MoAu5P4 (I-42d, no. 122) was studied in ML-r²SCAN+rVV10, where its states at Fermi level with spin-orbit coupling equals 0.323 per eV per atom. Within ML-r2SCAN, Sr4NiAu (C2/c, no. 15) is found to have a states at Fermi level with spin-orbit coupling of 0.65 per eV per atom.